compound, space group, case, method, remark, result
Y2MoC2, P42/mnm, -, ML-r²SCAN, -, plasma energy 2.18 eV
C10H6N2O4, P-1, vacant nitrogen site, ML-DD-RSH-CAM, further charges may be stable, (0/-1) acceptor level above the valence band 3.08 eV
HfZr3Tl3Si6Pd15, Pnma, -, ML-r²SCAN, -, modulus of rigidity 48.4 GPa
Mg2TeI2, P2_1/m, -, ML-r²SCAN+rVV10, -, estimated band gap 2.90 eV
K2MgBr4, P2_1, -, ML-r²SCAN+rVV10, -, E_form -1.86 eV atom⁻¹
non-crystalline 86La2O3·14Bi2O3, -, -, ML-r²SCAN+rVV10, a learned potential made the glass, modulus of elasticity in tension 69 GPa
In0.0625Ga0.9375P/In0.875Ga0.125As interface (substrate: GaAs(001)), -, -, ML-HSE06 + SOC, this method failed a lab check, CBO (In0.875Ga0.125As relative to In0.0625Ga0.9375P) -0.67 eV
V12Al3P, Pmmm, -, ML-r²SCAN, -, estimated band gap 0.00 eV
TiTaSbO6, P-1, -, ML-r²SCANh, -, low-frequency dielectric constant 42.1
Sr3Ba4Si2, C2/m, -, ML-r²SCAN, -, plasma energy 1.15 eV
V3MoSe3S3, R3, -, ML-HSE06, -, high-frequency relative permittivity 15.4
ordered Mg0.5Hg0.5Te, P-4m2, tellurium interstitial, ML-r²SCAN+rVV10 with HSE06 band edges, further charges may be stable, (+1/0) donor level above the valence band 0.41 eV